Rough figures, taken from calculations and perturbed at random

Formula & Space group & System & Method & Remark & Result \\
\hline
β-Ga2O3 & C2/m & complex of Al substituting for Ga and a C atom occupying an O site & approximate HSE06 & Al_Ga–C_O(+2) has rearranged away from the named sites; the host may rearrange around Al_Ga–C_O(+2) & distance of the +2/0 level below the conduction band 2.18 eV \\
wurtzite AlN & P63mc & nearest-neighbor pair of a V_Al vacancy and a Si_Al substitution & approximate HSE06 & v_Al can rearrange into a lower defect & energy lowering upon pairing, Si_Al(+1) + v_Al(-1) → Si_Al–v_Al(0) 1.16 eV \\
monoclinic HfO2 & - & substitutional S on the O sublattice paired with a Sc_Hf substitution & approximate HSE06 & S_O–Sc_Hf(+5) may not be converged; a level of S_O–Sc_Hf may be missing & transition level above valence band (+5/+3) 0.66 eV \\
4H-SiC & P63mc & substitutional N on the C sublattice paired with Ti replacing a Si atom & approximate HSE06 & - & binding energy associated with N_C(+1) + Ti_Si(-1) → N_C–Ti_Si(0) 1.43 eV \\
SnO & P4/nmm & migration of interstitial germanium, tetragonal, charge +2 & approximate r2SCAN & - & migration barrier (within the (0 0 1) plane) 0.56 eV \\
θ-Al2O3 & - & Si on Al's site next to a vacancy of Al & approximate HSE06 & v_Al(-3) may not be converged & fixed-charge binding energy for Si_Al(+1) + v_Al(-3) → Si_Al–v_Al(-2) 1.34 eV \\
HfZrO4 & Pc & Sc at a Hf site beside a N atom occupying an O site, an ordered alloy & approximate HSE06 & - & thermodynamic +1/0 level above the valence band 2.15 eV \\
zinc-blende ZnSe & F-43m & N_Se-V_Zn complex & approximate HSE06 & N_Se–v_Zn can rearrange into a lower defect & complex binding energy for total charge -3 -1.81 eV \\